Values estimated by a neural network for real and hypothetical materials (not calculations):

KW3O9F [No. 9] | ML-HSE06 | predicted Eg: 3.88 eV
hexagonal SrP(10-10) on top of tetragonal BaSrTi2O6(100) [perovskite (110)] | ML-r2SCAN+rVV10 with HSE06 band edges | valence band step from the substrate to the film: 2.80 eV
CuCeO3 [No. 62], at 300 K | ML-r2SCAN | monoisotopic lattice thermal conductivity: 5.6 W/(m K)
RhAuZn6 [P42/mnm] | ML-r2SCAN | intraband plasma frequency: 6.12 eV